Estimates, from a fitted model

Columns: ML-estimated forbidden gap [electron volts]; ML-estimated static dielectric constant; ML-estimated high-frequency permittivity; ML-estimated formation enthalpy [eV/atom]; ML-estimated volume per atom [Å³/atom]
Ba2.82Mn0.18Yb4O9, 4.01, 22, 4.0, -3.48, 15.7
Ho8Sb2S15, 1.98, 21, 7.3, -1.88, 22
Gd2NaK5S6O24, 6.30, 6.8, 2.5, -2.26, 14.3
Ta2Sm2O9, 4.70, 19, 4.5, -3.51, 12.9
Cs3B6BrO10, 6.37, 6.1, 2.5, -2.59, 15.2
Sn0.94Ge0.06O2, 3.84, 13, 4.0, -1.97, 11.7
ZrSr2Se6, 1.41, 18, 8.0, -1.55, 26
Cs1.96Rb0.04SnAs2Se9, 1.61, 12, 6.1, -0.51, 32
Cd0.95Cu0.05Gd2MnO6, 2.01, 20, 5.3, -2.79, 12.2
TaMn2TlO6, 1.54, 33, 5.9, -2.23, 12.2
BaZr0.1Hf0.9N2, 2.10, 28, 6.2, -1.53, 17.8
H4WCl2O3, 2.29, 5.6, 3.3, -1.14, 13.1
Tb0.08Bi0.92VO4, 2.62, 33, 5.5, -2.04, 13.8
Na3AlB2O6, 5.32, 7.6, 2.4, -2.66, 11.2
Sr1.96Ba0.04Sb2Se3O2, 1.67, 41, 10, -1.64, 24
ZnGa2SeS2.4O0.6, 3.16, 9, 5.3, -1.07, 21
Mg2InAgS4, 2.81, 7.4, 4.5, -1.09, 23
P4/nbm Cs2NaYbCl6, 3.86, 7.1, 2.6, -2.44, 30
Bi8S5O7, 1.25, 190, 11, -0.93, 18.8
SmAlSe3, 2.06, 16, 6.8, -1.64, 25
HoBiSr2S5, 1.85, 29, 6.6, -1.80, 25
Sm3LaS3O3, 2.88, 20, 5.5, -3.25, 19.3
TbCsSe2 (No. 166), 2.94, 11, 5.1, -2.00, 32
Li0.75NbH0.25O3 (No. 161), 3.79, 39, 5.0, -2.68, 10.6